Machine-learning estimates, not calculations

R-3m Sb2Te3(0001) on Fm-3m MgS(100) by estimated r2SCAN+rVV10 → separation work 0.3 J m-2
bcc Na (110)/α-Ti3AlC2 (0001) interface by estimated r2SCAN+rVV10 → separation work 1.26 J m-2
R-3m Bi4Se3(0001) on P6/mmm TaB2(10-11) by estimated r2SCAN+rVV10 → separation work 0.76 J m-2
P-6m2 ZrTe(10-11) on Fm-3m Cu(110) by estimated r2SCAN+rVV10 → separation work 2.81 J m-2
tetragonal InGaAs2 (100) [zincblende (110)]/trigonal MgI2 (01-11) interface by estimated r2SCAN+rVV10 → separation work 0.26 J m-2
C15 YNi2 (111)/monoclinic HfS3 (001) interface by estimated r2SCAN+rVV10 (remark: this method failed a lab check: work of separation) → separation work 2.32 J m-2
tetragonal FePt (001)/rhombohedral NaRhO2 (10-14) interface by estimated r2SCAN+rVV10 (remark: this method failed a lab check: work of separation) → separation work 2.47 J m-2
Cu(001) on CoSi(001) (FeSi structure) by estimated r2SCAN+rVV10 (remark: this method has passed no lab check, and failed one on pairs that react) → ideal work of separation (W_sep) 3.18 J m-2
cubic BaO (100)/monoclinic In2Ge2O7 (110) interface by estimated r2SCAN+rVV10 → separation work 1.19 J m-2
NiAl (110) deposited on OsO2 (110) (rutile type) by estimated r2SCAN+rVV10 (remark: this method has passed no lab check, and failed one on pairs that react) → ideal work of separation (W_sep) 2.54 J m-2
C40 NbGe2 (0001)/cubic GaSb (110) interface by estimated r2SCAN+rVV10 (remark: this method failed a lab check: work of separation) → separation work 1.35 J m-2
cubic TmAu (110)/trigonal SrMg2Bi2 (10-11) interface by estimated r2SCAN+rVV10 (remark: this method failed a lab check: work of separation) → separation work 1.17 J m-2